crystal; symmetry; method; remark; result
hexagonal Cs2PbO3; P63/mcm; ML-r²SCAN; -; direction-averaged phonon thermal conductivity of the isotopically pure crystal at 300 K from the Boltzmann transport equation with r2SCAN 1.91 W/mK
amorphous SiSrON (31.6 at.% Si, 5.6 at.% Sr, 50.9 at.% O and 11.9 at.% N); -; ML-r²SCAN; a learned potential made the glass; predicted E_g including tail states 3.62 eV